ML estimates (not calculations):

| compound | space group | method | hyperbolic spectral bandwidth Δ(ħω) [eV] |
|---|---|---|---|
| Bi<sub>4</sub>Rh<sub>9</sub>Ga<sub>5</sub> | No. 166 | ML-DFT (r2SCAN) | 0.000 |
| LaYRh<sub>2</sub>Ga | No. 119 | ML-DFT (r2SCAN) | 0.000 |
| Nb<sub>14</sub>FePdPt | No. 65 | ML-DFT (r2SCAN) | 0.000 |
| Zn<sub>2</sub>AgBi<sub>2</sub> | No. 12 | ML-r²SCAN+rVV10 | 0.000 |
| Ti<sub>4</sub>TaB<sub>6</sub> | No. 65 | ML-DFT (r2SCAN) | 0.000 |
| MnIn<sub>14</sub>Si<sub>22</sub>Tc<sub>2</sub>Pd<sub>28</sub> | No. 30 | ML-DFT (r2SCAN) | 0.000 |
| YbPdMg<sub>2</sub> | No. 63 | ML-DFT (r2SCAN) | 0.000 |
| V<sub>3</sub>Fe<sub>3</sub>Ga<sub>8</sub> | No. 71 | ML-DFT (r2SCAN) | 0.000 |
| BaMg<sub>5</sub>TaO<sub>6</sub> | No. 2 | ML-DFT (r2SCAN) | 0.605 |
| La<sub>2</sub>Sb<sub>4</sub>Ru<sub>7</sub>Pt<sub>4</sub>Rh | No. 38 | ML-DFT (r2SCAN) | 0.000 |
| Co5Ge2 | R3m | ML-DFT (r2SCAN) | 0.000 |
| LaNi<sub>2</sub>Zn<sub>9</sub> | No. 65 | ML-DFT (r2SCAN) | 0.000 |
| SrPd<sub>3</sub>B | No. 107 | ML-DFT (r2SCAN) | 0.000 |
| YAlPd | P-6m2 | ML-DFT (r2SCAN) | 0.000 |
| Y<sub>3</sub>N<sub>2</sub>S | No. 164 | ML-DFT (r2SCAN) | 0.490 |
| Ca2Ni4Ga3Si | P-4m2 | ML-DFT (r2SCAN) | 0.000 |